Estimates, from a fitted model

compound | ML-estimated elastic constant c33 [GPa]
Mg3Br: 58
Na0.9Li0.1B: 61
GeCoRh: 318
Tl3Te3As: 29.6
BAsS4: 29.8
TlSb0.02As0.98F6: 29.2